# Values estimated by a neural network for possibly hypothetical materials (not first-principles results)

ML-r²SCAN gives a single bismuth impurity atom in bcc Cu a heat of solution from its element of 1.98 eV.
ML-r²SCAN gives V2B3 on AlN(000-1) an interface energy of 3.09 J/m².
ML-r²SCAN predicts that rhombohedral Bi3Pd (R-3m) has a predicted band gap of 0.00 eV.
ML-HSE06 gives a-Si0.8Al0.2OxNy (N/(N+O) = 0.4) (remark: a learned potential made the glass) a predicted gap with tail states of 4.64 eV.
ML-r²SCAN with HSE06 band edges gives the MgCu2/Ge(001) interface (remark: this method failed a lab check) an electron barrier of 0.43 eV.
ML-r²SCAN predicts that the (101) monoclinic WTaSi4 surface (C2/m) has a work function of 4.66 eV.
ML-r²SCAN gives the (01-13) trigonal InTl3Sb2Po2S4 surface (P3m1) a surface energy of 0.21 J/m².
ML-DD-RSH-CAM gives Ge(O) in tetragonal Pa2BaRb2O7 (I4/mmm) (remark: further charges may be stable) a transition level above valence band (+1/0) of 3.98 eV.
ML-r²SCAN+rVV10 predicts that Pt3Ge(101) (I4/mcm)/Nd4Ge3O12(10-14) (R-3) (remark: this method failed a lab check) has a work of separation of 1.43 J/m².
ML-r²SCAN+rVV10 predicts that the (130) orthorhombic BeF2 surface (Cmcm) has a surface energy of 0.50 J/m².
ML-HSE06 + SOC gives the interface of GaP with AlxGa1−xAs (x = 0.0625), pseudomorphic on GaAs(001) (remark: this method failed a lab check) a hole barrier from the first layer into the second of -0.25 eV.
ML-r²SCAN predicts that V(F)^{×} in tetragonal Ra2Nb2Ba2OF2 (I4/mmm) (F-rich) has a formation energy of 6.44 eV.
ML-r²SCAN gives orthorhombic SnNiTe (Pmn21) a bulk modulus of 86 GPa.
ML-r²SCAN gives MoRe on amorphous HfO2 with 7 O/nm² between them (remark: a learned potential made the glass; this method failed a lab check) an effective work function of 4.65 eV.
ML-r²SCAN predicts that the (10-2) monoclinic PdCaF5 surface (C2/c) (from the bulk band edges) has an ionization energy of 7.17 eV.
ML-r²SCAN+rVV10 with HSE06 band edges gives an Ir(110) (Fm-3m)/Ba2BiSbO6(11-20) (R-3) Schottky contact (remark: this method failed a lab check) an electron barrier of 1.45 eV.
ML-r²SCAN gives amorphous Ge22Sb5Se71Te2 (remark: a learned potential made the glass) a static dielectric constant of 9.4.
ML-r²SCAN gives triclinic MoSn7Li8Rb8O16 (P1) a shear modulus of 17.6 GPa.
ML-r²SCAN predicts that tetragonal In5CuSr (I-4m2) has a formation energy of -0.26 eV per atom.
ML-r²SCAN+rVV10 predicts that orthorhombic Cu2Ge2S5 (Pmm2) has a bulk modulus of 54 GPa.
ML-r²SCAN predicts that HfSn on AlGaAs2(001) has an interface energy of 0.34 J/m².
ML-r²SCAN predicts that CsBeVS3 (C2/m) has a mean linear thermal expansion at 300 K of 17.8 ppm/K.
ML-r²SCAN+rVV10 predicts that the thortveitite-structured Sc2Si2O7(111)–Cu3Au(111) interface (remark: this method failed a lab check) has a work of separation of 0.72 J/m².
ML-r²SCAN predicts that V(Ru)^{×} in orthorhombic RuCo4La (Cmmm) (Ru-rich) has a formation energy of 1.13 eV.
ML-r²SCAN gives a crystalline Nb3Be/a-Al2O3 gate stack (remark: a learned potential made the glass) a unrelaxed work of separation of 3.15 J/m².
ML-HSE06 gives the (311) surface of Na3Co2F7 (C2) (from the bulk band edges) an ionization energy of 6.58 eV.
ML-r²SCAN with HSE06's shift predicts that amorphous Hf86Ni14 oxide (remark: a learned potential made the glass; this method failed a lab check) has a predicted Tauc gap of 4.86 eV.
an ML model of a dielectric-dependent hybrid + SOC predicts that the interface of LaxY1−xInO3 (x = 0.5) with CaZrO3, pseudomorphic on NdScO3(001) (remark: this method failed a lab check) has an electron barrier from the first layer into the second of 0.60 eV.
ML-r²SCAN on a learned potential's paths predicts that Mg migration by the vacancy mechanism in Zn2MgO3 (Pmmn) (charge: 2, path: the easiest) has a migration barrier of 1.79 eV.
ML-r²SCAN predicts that orthorhombic Ga16Ti8Pu6C3N15 (Pmmm) has a plasma frequency of 1.62 eV.
ML-r²SCAN predicts that the (010) triclinic HfMg3O5 surface (P-1) has a surface energy of 1.14 J/m².
ML-r²SCAN predicts that orthorhombic Ti3N2 (Pmn21) has a bulk modulus of 229 GPa.